Estimated by a model fitted to DFT

Task: estimate the ML-estimated r2SCAN+rVV10 result for tetragonal LaCuOS(001) on top of cubic CeO₂(111).
Answer: ideal work of separation 1.08 J/m2

Q: What does ML-estimated r2SCAN+rVV10 give for tetragonal YPO₄(100) on top of cubic BeS(111)A?
A: The ideal work of separation is 1.19 J/m2.

Task: estimate the ML-estimated r2SCAN+rVV10 result for tetragonal Ca₄As₂O(001) on top of cubic TmNiSb(100).
Answer: ideal work of separation 1.73 J/m2

Q: What does ML-estimated r2SCAN+rVV10 give for cubic NiO(100) on top of hexagonal ZnO(101̄0)?
A: The ideal work of separation is 1.21 J/m2.

Q: What does ML-estimated r2SCAN+rVV10 give for RuAl(110) on CeO2(110) (fluorite structure) (remark: this method failed a lab check: a work of adhesion's change between two substrates)?
A: The ideal work of separation is 2 J/m2.

Task: estimate the ML-estimated r2SCAN+rVV10 result for tetragonal Nb₅Si₃(110) on top of orthorhombic Mo₂C(111).
Answer: ideal work of separation 4.37 J/m2

Task: estimate the ML-estimated r2SCAN+rVV10 result for cubic LaZn(110) on top of orthorhombic Ge₂ON₂(100) (remark: this method failed a lab check: work of separation).
Answer: ideal work of separation 3.52 J/m2

Q: What does ML-estimated r2SCAN+rVV10 give for P-3m1 NiTe2(0001) on Pnnm InS(010) (remark: this method failed a lab check: work of separation)?
A: The ideal work of separation is 0.35 J/m2.

Task: estimate the ML-estimated r2SCAN+rVV10 result for rhombohedral Bi(011̄2) on top of rhombohedral NaHF₂(112̄0) (remark: this method failed a lab check: work of separation).
Answer: ideal work of separation 0.2 J/m2

Task: estimate the ML-estimated r2SCAN+rVV10 result for monoclinic Pt₃Si(111̄) on top of trigonal PtSe₂(0001).
Answer: ideal work of separation 1.27 J/m2

Task: estimate the ML-estimated r2SCAN+rVV10 result for trigonal ZrTe₂(0001) on top of tetragonal Ba₂HfS₄(110) (remark: this method failed a lab check: work of separation).
Answer: ideal work of separation 0.22 J/m2

Task: estimate the ML-estimated r2SCAN+rVV10 result for tetragonal MnGa(001) on top of orthorhombic Pd₃S(001).
Answer: ideal work of separation 3.5 J/m2

Task: estimate the ML-estimated r2SCAN+rVV10 result for tetragonal YB₄(110) on top of hexagonal Ta₂AlC(0001).
Answer: ideal work of separation 4.54 J/m2

Q: What does ML-estimated r2SCAN+rVV10 give for cubic Cu₃Au(110) on top of TiSi₂(021) [Cmcm]?
A: The ideal work of separation is 3.05 J/m2.

Q: What does ML-estimated r2SCAN+rVV10 give for orthorhombic ZrO₂(210) on top of trigonal GeO₂(101̄0)?
A: The ideal work of separation is 3.02 J/m2.

Task: estimate the ML-estimated r2SCAN+rVV10 result for cubic Nb₃Au(111) on top of cubic K₃OI(100) (remark: this method failed a lab check: work of separation).
Answer: ideal work of separation 2.08 J/m2